Surrogate-model predictions

Im-3m tantalum(100)/Pm-3m TiRu(100) by ML-r²SCAN+rVV10 → work of separation 4.82 J/m²
Ce(001) on TiO2(110) (brookite structure) by ML-r²SCAN+rVV10 (remark: this method failed a lab check: a work of adhesion's change between two substrates) → work of separation 2.54 J/m²
Fm-3m Pt(111) on P21/m Ta2Se3(10-1) by ML-r²SCAN+rVV10 → work of separation 1.51 J/m²
Cmcm YGe3(010) on Pm-3m BaSnO3(110) by ML-r²SCAN+rVV10 (remark: this method failed a lab check: work of separation) → work of separation 2.46 J/m²
Pm-3m BaMoO3(100) on R-3m Ca2AsI(10-14) by ML-r²SCAN+rVV10 (remark: this method failed a lab check: work of separation) → work of separation 1.06 J/m²
Im-3m W(111) on Fm-3m Pt(100) by ML-r²SCAN+rVV10 → work of separation 5.8 J/m²
Cmcm Hf3AlN(001)/Cmcm BaPdS2(010) by ML-r²SCAN+rVV10 (remark: this method failed a lab check: work of separation) → work of separation 2.22 J/m²
P6/mmm tantalum diboride (0001)/Fm-3m sodium sulfide (111) by ML-r²SCAN+rVV10 (remark: this method failed a lab check: work of separation) → work of separation 0.67 J/m²